La5Y3 (Cmmm, #65), (111) surface; ML-DFT-r2SCAN; surface energy per unit area: 0.84 J/m2